Surrogate-model predictions for real and hypothetical materials

Calculations on Ni2CrMo in P4/mmm with ML-r2SCAN meta-GGA yield a plasma frequency of 4.74 eV.
Calculations on melt-quenched amorphous Hf0.85B0.09Ti0.06O1.65N0.2 with ML-r2SCAN with HSE06's shift (remark: a learned potential made the glass; this method failed a lab check) yield an estimated E_g (Tauc) of 3.91 eV.
Calculations on CuSbTeSe in Pnma with ML-r2SCANh yield an estimated E_g of 1.08 eV.
With ML-r2SCAN+rVV10, we obtain for melt-quenched amorphous Ta2O5-ZrO2-Y2O3 (molar ratio 40.2:48.5:11.4) (remark: a learned potential made the glass) a formation energy per atom of -3.36 eV/atom.
Calculations on rhodium(001) deposited on TiSi-terminated pentatitanium trisilicide (0001) with ML-r2SCAN+rVV10 (remark: this method failed a lab check) yield a work of separation (WoS) of 5.47 J m-2.
Calculations on Bi8Ga17Al2Te3SeS31 in P2_1 with ML-HSE06 hybrid DFT yield a ΔE_f of -0.65 eV/atom.
With ML-HSE06 hybrid DFT, we obtain for strontium imide (SrNH) in Pnna an estimated E_g of 3.09 eV.
Calculations on melt-quenched amorphous Al2O3-GeO2-SiO2 (molar ratio 36.1:42.2:21.8) with ML-r2SCAN+rVV10 (remark: a learned potential made the glass) yield a modulus of elasticity of 102 GPa.
With ML-r2SCAN meta-GGA, we obtain for FeMo4Nb5 in P4/mmm an estimated E_g of 0.00 eV.
With ML-r2SCAN meta-GGA, we obtain for Ta3K2Se2I7Cl4 in P1 a ΔE_f of -1.17 eV/atom.
Calculations on NiFeTi2As2 in I-42d with ML-r2SCAN meta-GGA yield a ΔE_f of -0.75 eV/atom.
With ML-r2SCAN meta-GGA, we obtain for Ga and Sn on each other's sites in GaSnSbO6 in P-31c (charge: 0) a formation energy of a close antisite pair of 0.63 eV.
Calculations on amorphous Al50La32Nb18 oxide with ML-r2SCAN meta-GGA (remark: a learned potential made the glass) yield an ε_s of 16.4.
Calculations on melt-quenched amorphous As44Ga25Si17Te14 with ML-r2SCAN meta-GGA (remark: a learned potential made the glass) yield an ε_s of 15.8.
With ML-r2SCAN meta-GGA, we obtain for the (210) surface of PtSbS in P2_13 a work function of 4.94 eV.
With ML-HSE06 hybrid DFT, we obtain for UCu2Sr2S5 in C2/m an estimated E_g of 1.80 eV.
Calculations on a neutral O monovacancy (v_O) in IrInVO6 in P321 (oxygen-rich environment) with ML-r2SCAN meta-GGA yield a formation enthalpy of 3.00 eV.
With ML-r2SCAN meta-GGA, we obtain for La3ZnSn3 in C2/m a plasma frequency of 1.68 eV.
With ML-r2SCAN+rVV10, we obtain for Pnma CuSbS2(001) on P-62m Pd2Si(10-10) (remark: this method failed a lab check) a work of interfacial separation of 1.35 J m-2.
With ML-r2SCAN meta-GGA, we obtain for crystalline AlCu on top of amorphous hafnium silicate, interfacial oxygen 2 nm⁻² (remark: a learned potential made the glass) an unrelaxed work of separation of 1.68 J m-2.
Calculations on Hf9Zr5Si3Pt3C4 in Pmm2 with ML-HSE06 hybrid DFT yield an estimated E_g of 0.00 eV.
With ML-r2SCAN meta-GGA, we obtain for C32H40N2O4 in P1 a rigidity modulus of 4.88 GPa.
With an ML model of the study of a defect (r2SCAN, against HSE06's band edges, with one trapped carrier's self-interaction removed), we obtain for Cl on O's site in AgBiW2O8 in C2/m (remark: further charges may be stable) a defect formation energy E_f (E_F at midgap, most favorable chemical potentials) of 1.81 eV.
Calculations on melt-quenched amorphous Ti0.68Si0.32O1.13N0.58 with ML-HSE06 hybrid DFT (remark: a learned potential made the glass) yield an estimated band gap including tail states of 2.85 eV.
Calculations on Al3Ga3ZnBa3O12Te in R3 with ML-r2SCAN meta-GGA yield a B_0 of 83 GPa.
With ML-r2SCAN meta-GGA, we obtain for the (110) surface of Zn12Ge5TiO24 in P1 a specific surface energy of 1.02 J m-2.
Calculations on Cu replacing Cd (Cu_Cd) in ZnCd3S4 in P-43m with an ML model of the study of a defect (r2SCAN+rVV10, against HSE06's band edges) (remark: further charges may be stable) yield a defect formation energy E_f (E_F at midgap, most favorable chemical potentials) of 0.48 eV.
With ML-r2SCAN meta-GGA, we obtain for a neutral O monovacancy (V_O) in Ca3O12Se3 in P1 (oxygen-rich environment) a formation enthalpy of 0.76 eV.
With ML-r2SCAN meta-GGA, we obtain for amorphous Se91Al9 oxynitride with 30% N (remark: a learned potential made the glass) an estimated band gap including tail states of 2.27 eV.
Calculations on GaNi3La2 in P6_3/mmc with ML-r2SCAN meta-GGA yield an estimated E_g of 0.00 eV.
With ML-r2SCAN meta-GGA, we obtain for Hf3Mg2Ge5Pd15Pt12 in Ibam a ΔE_f of -0.64 eV/atom.
Calculations on MgCaZr6 in P-6m2 with ML-r2SCAN meta-GGA yield a B_0 of 70 GPa.